Values estimated by a neural network

Crystal, Symmetry, Theory, Total infrared intensity [km/mol]
Ba4Pt4O11, P1, ML-DFT-r2SCAN, 10534